Surrogate-model predictions

## rutile TiO₂, (C_O + Zr_Ti) complex
ML-HSE06 hybrid DFT results
remark: shallow levels aren't counted
transition level above valence band (+4/-2): 2.62 eV

## bixbyite Sc₂O₃, (W_Sc + Feᵢ) complex
ML-estimated HSE06 hybrid DFT results
remark: shallow levels aren't counted
transition level above valence band (0/-1): 4.93 eV

## rhombohedral AlLaO₃ [R-3c], (Fe_Al + Na_Al) complex
ML-HSE06 hybrid DFT results
remark: shallow levels aren't counted
transition level above valence band (0/-1): 0.99 eV

## sapphire (Al₂O₃), (Fe_Al + Cuᵢ) complex
ML-predicted HSE06 hybrid DFT results
remark: shallow levels aren't counted
transition level above valence band (-2/-3): 8.08 eV